Values estimated by a neural network for possibly hypothetical materials:

When TbNiRu4 [Cmcm] is calculated with ML-r²SCAN, the unscreened plasma frequency is 3.71 eV. When Pb3Ga3NbSi2O14 [P321] is calculated with ML-HSE06, the E_form is -2.14 eV/atom. We ran ML-r2SCAN+rVV10 on a stack of two Hg3AsSe4I monolayers (remark: this method failed a lab check) and found that its energy per unit area required to separate the layers is 0.314 J/m^2. When crystalline RuW on amorphous ZrO2 with 2 O/nm² between them is calculated with ML-r²SCAN (remark: a learned potential made the glass), the W_sep (unrelaxed) is 3.01 J/m^2. We ran ML-r2SCAN+rVV10 on CsRuCl6 [R-3m] and found that its mh* is 2.83 m₀. We ran ML-r²SCAN on Zr7SnO16 [P1] and found that its electronic dielectric constant is 4.84. When Hg on Cu's site in Cu3VTe3Se [R3m] is calculated with ML-HSE06 (remark: further charges may be stable), the (+/0) CTL above the VBM is 0.28 eV. We ran ML-r²SCAN on BaCdLa5Bi2GeO6 [Cm] and found that its modulus of elasticity in shear is 30.4 GPa. When the orthorhombic BaSi2O5(100)/orthorhombic Cu2CdGeS4(010) interface is calculated with ML-r2SCAN+rVV10 with HSE06 band edges, the valence band offset ΔEv (positive if lower in the substrate) is -0.47 eV. We ran ML-HSE06 on a lithium substitutional on cadmium in BeCdSn2As4 [I-4] (remark: further charges may be stable) and found that its acceptor ionization energy (0/-) is 0.02 eV. We ran ML-r2SCAN+rVV10 on Li4Cd2Ge4Se11S [P3m1] and found that its mh* is 1.12 m₀. When F-43m BeS(110) on P3121 Te(10-10) is calculated with ML-r2SCAN+rVV10 (remark: this method failed a lab check), the work per unit area to separate the interface into two free surfaces is 0.22 J/m^2. We ran ML-r²SCAN on Be9Al4V2Fe9 [P4_2/n] and found that its unscreened plasma frequency is 1.92 eV. When P-3m1 Li2CeP2(0001) on I-42d ZnSiAs2(110) is calculated with ML-r2SCAN+rVV10 with HSE06 band edges, the valence band offset ΔEv (positive if lower in the substrate) is -0.36 eV. When the (001) face of MgS3 [P2_1/m] (from the bulk band edges) is calculated with ML-HSE06, the ionization potential (IP) is 6.31 eV. When bilayer PdS2 is calculated with ML-r2SCAN+rVV10 (remark: this method failed a lab check), the energy per unit area required to separate the layers is 0.400 J/m^2. We ran ML-HSE06 on amorphous As81Sc19 oxide (remark: a learned potential made the glass) and found that its estimated Eg including tail states is 4.59 eV. We ran ML-r²SCAN on amorphous SiBLaCaOx (Si:B:La:Ca = 42:35:12:11) (remark: a learned potential made the glass) and found that its static k value is 6.98. We ran ML-r2SCAN+U on the (111) surface of ScCrO3 [Pnma] and found that its ionization potential (IP) is 5.47 eV. When amorphous Ta–As–Sb (7 at.% Ta, 57 at.% As and 36 at.% Sb) is calculated with ML-r2SCAN with HSE06's shift (remark: a learned potential made the glass; this method failed a lab check), the estimated optical band gap Eg from the Tauc plot is 0.59 eV. When the GaAs/GaSb0.4375P0.5625 interface, strained to GaP (001) is calculated with ML-HSE06+SOC (remark: this method failed a lab check), the conduction band offset ΔEc (positive if lower in the first layer) is -0.18 eV. When the 1L SnO/Mg(10-10) interface is calculated with ML-r2SCAN+rVV10 with HSE06 band edges (remark: this method failed a lab check), the n-SBH is 1.48 eV. We ran ML-r²SCAN on a neutral O vacancy in CaMgSiO4 [Pnma] (O-rich) and found that its energy of formation is 6.29 eV. When Ca2RhCuGa [Imm2] is calculated with ML-r²SCAN, the unscreened plasma frequency is 4.56 eV.